Calculated results with some random noise added

We ran approximate HSE06 on a nearest-neighbor pair of interstitial H and a Sc_Mg substitution in MgO [Fm-3m] and found that its charge-conserving binding energy for Sc_Mg(+1) + H_i(+1) → Sc_Mg–H_i(+2) is -0.59 eV. When S substituting for C beside As in place of one Si atom in 4H-SiC is calculated with approximate HSE06, the neutral binding energy is 0.85 eV. We ran approximate HSE06 on the first-neighbour pair formed by substitutional C on the Si site and the Sn-on-Si substitution in α-quartz SiO2 (remark: the host may rearrange around C_Si–Sn_Si(-2)) and found that its charge-conserving binding energy for C_Si(0) + Sn_Si(-1) + e⁻ → C_Si–Sn_Si(-2) is 2.63 eV. When C replacing an Al atom paired with interstitial O in α-Al2O3 is calculated with approximate HSE06, the binding energy of the complex formed via C_Al(+1) + O_i(-2) → C_Al–O_i(-1) is 3.72 eV. When N on O's site next to Sn on Ga's site in InGaZnO4 [P2/m] (an ordered alloy) is calculated with approximate HSE06, the binding energy (positive if they attract) (N_O(0) + Sn_Ga(+1) → N_O–Sn_Ga(+1)) is 0.12 eV. We ran approximate HSE06 on the first-neighbour pair formed by a single F atom replacing S and a vacant Mo site in 2H-MoS2 and found that its binding energy (attraction positive) for F_S(+1) + v_Mo(-1) → F_S–v_Mo(0) is 2.62 eV. We ran approximate r2SCAN on C-site Bi with an adjacent C vacancy in the -1 charge state in C (diamond-cubic) (remark: r2SCAN's barrier changed by -0.99 eV from the smaller supercell to the larger, so it may not be converged in the cell's size) and found that its hopping barrier for long-range diffusion (in all three dimensions) is 10.64 eV. When a N atom at an interstitial site next to a N atom at an interstitial site in wurtzite GaN [P63mc] is calculated with approximate HSE06, the ε(+2/+1) − E_V is 2.2 eV. We ran approximate HSE06 on Ta in place of one Zr atom next to substitutional Y on the Zr sublattice in monoclinic ZrO2 [P21/c] and found that its transition level above valence band (0/-1) is 4.37 eV. We ran approximate HSE06 on C on N's site next to C on N's site in h-BN and found that its energy of the -1/-2 transition below the conduction band bottom is 1.73 eV. We ran approximate HSE06 on the -2 state of vacancy-assisted Ge on La sites (with V_La) in La2O3 (hexagonal) (remark: The lowest form's or the saddle's largest moves, in the smaller cell and then in HSE06, add up to over 0.8 Å, so HSE06's value is less sure) and found that its rate-limiting migration barrier (within the (0 0 1) plane) is 2.2 eV. When La at a Ca site next to O at a F site in fluorite CaF2 is calculated with approximate HSE06 (remark: the host may rearrange around La_Ca–O_F(-2); the host may rearrange around La_Ca(-1)), the binding energy (positive if they attract) (La_Ca(-1) + O_F(-1) → La_Ca–O_F(-2)) is -0.41 eV. We ran approximate HSE06 on the As_Si-Zn_Si complex in silicon and found that its charge-neutral pair binding energy is 1.71 eV. We ran approximate HSE06 on F on O's site next to La on Hf's site in HfZrO4 [Pc] (an ordered alloy) (remark: the host may rearrange around F_O–La_Hf(+2)) and found that its energy of the +2/+1 transition above the valence band top is 1.02 eV. We ran approximate HSE06 on the interstitial Si atom, q = +4 in TiO2 (rutile) and found that its long-range migration barrier (along [0 0 1]) is 0.26 eV. When a single N atom replacing Ge next to an empty Ge lattice site in diamond-cubic Ge [Fd-3m] is calculated with approximate HSE06, the complex binding energy for total charge -2 is 1.68 eV. When the nearest-neighbour pair of substitutional Na on the Zn site and Ag on the Zn sublattice in wurtzite ZnO is calculated with approximate HSE06 (remark: a level of Na_Zn may be missing), the pair binding energy for a Fermi level at the valence band's top is 0.83 eV. We ran approximate HSE06 on a H interstitial next to an extra, interstitial H atom in bixbyite Sc2O3 and found that its binding energy with the Fermi level at mid-gap is 0.47 eV. When the 1NN complex of substitutional N on the O site with Cl occupying one O site in Cu2O [Pn-3m] is calculated with approximate HSE06 (remark: Cl_O–N_O can rearrange into a lower defect), the transition level for +1/0 relative to the VBM is 0.26 eV. We ran approximate HSE06 on the Mg_In-Sn_In complex in bixbyite In2O3 and found that its neutral complex dissociation energy is 2.85 eV. When the first-neighbour pair formed by the Ga_Sb substitutional defect and Ga on the Sb sublattice in zinc-blende GaSb [F-43m] is calculated with approximate HSE06, the ε(-2/-3) referenced to the valence band edge is 0.65 eV. When a complex of an In atom occupying a Hf site and Nb substituting for Hf in monoclinic HfO2 is calculated with approximate HSE06, the complex binding energy for total charge -1 is 0.6 eV. We ran approximate r2SCAN on Mn(Ta) diffusing via V(Ta) in Ta [Im-3m] (bcc) and found that its migration barrier (in all three dimensions) is 1.03 eV. We ran approximate HSE06 on Sc on Al's site next to Si on Al's site in wurtzite AlN and found that its association energy for Sc_Al(0) + Si_Al(-1) → Sc_Al–Si_Al(-1) is 1.04 eV.